Approximate values: calculated results with some random noise added.

Checked the approximate r²SCAN activation energy for diffusion for diffusion of Rh-site W via Rh vacancies in Rh and got about 4.2 eV.
The activation energy for diffusion that approximate r²SCAN assigns to diffusion of W-site Sn via W vacancies in W is about 4.93 eV.
Entry for diffusion of Au-site Mg via Au vacancies in Au: approximate r²SCAN activation energy for diffusion = about 0.9 eV.
Note on Ta migration by the vacancy mechanism in W (Im-3m, bcc, on W's site, paired with a vacancy of W): activation energy for diffusion with approximate r²SCAN is 5.47 eV.
At the approximate r²SCAN level, the activation energy for diffusion for diffusion of Ir-site Mg via Ir vacancies in Ir is about 3.86 eV.
For diffusion of Mo-site Pd via Mo vacancies in Mo, we find the approximate r²SCAN activation energy for diffusion to be about 4.06 eV.
System: diffusion of Ir-site Zn via Ir vacancies in Ir; functional: approximate r²SCAN; activation energy for diffusion: about 3.71 eV.
The predicted activation energy for diffusion for diffusion of W-site Cu via W vacancies in W, using approximate r²SCAN, is 5.44 eV.
With the approximate r²SCAN functional, the activation energy for diffusion for diffusion of Al-site vanadium via Al vacancies in Al works out to about 2.3 eV.
Approximate r²SCAN puts the activation energy for diffusion for diffusion of Mo-site Re via Mo vacancies in Mo at 4.94 eV.
Modelling diffusion of Ni-site Cr via Ni vacancies in Ni with approximate r²SCAN, one finds that the activation energy for diffusion is about 2.7 eV.
The activation energy for diffusion that approximate r²SCAN assigns to diffusion of Pt-site Zn via Pt vacancies in Pt is about 1.68 eV.
The entry for diffusion of Ir-site Ta via Ir vacancies in Ir records the approximate r²SCAN activation energy for diffusion as about 4.54 eV.
Question: For Ru migration by the vacancy mechanism in Mo (Im-3m, bcc, on Mo's site, paired with a vacancy of Mo), what is the activation energy for diffusion in approximate r²SCAN? Answer: 3.98 eV.
